Within ML-DFT (r2SCAN), Ho2O2(SeN2) in P-3m1 (remark: 4f levels left out) is found to have a predicted bandgap volume deformation potential αV of -0.62 eV.
ScAlGeO5 in P-1 was studied in ML-DFT (r2SCAN), where its reflectance in the transparent region below the gap equals 0.099.
ScTaO4 (scandium orthotantalate) in C2/c was studied in ML-DFT (r2SCAN), where its total IR intensity equals 7240 km/mol.
Nb2V4Zn2InGe4H in C2 was studied in ML-DFT (r2SCAN), where its DOS(EF) equals 0.353 per eV per atom.
Sr6BaHf(BO3)6 in P1 was studied in ML-DFT (r2SCAN), where its zero-point energy correction equals 86 meV per atom.
Within ML-HSE06 + spin-orbit coupling, In0.625Al0.375P/Al0.375Ga0.625As on Al0.3125Ga0.6875As(001) is found to have a predicted energy gap of the first layer of 2.19 eV.
Within ML-r²SCAN+rVV10, the delafossite CuCrO2(1-102)/cubic TbHg(100) interface is found to have a minimum atom–atom distance between film and substrate of 2.19 Å.
BiNiIO6 in P-31c (calculated at 300 K) was studied in ML-DFT (r2SCAN), where its phonon frequency at which cumulative κ_lat reaches 90% of the total equals 219 cm^-1.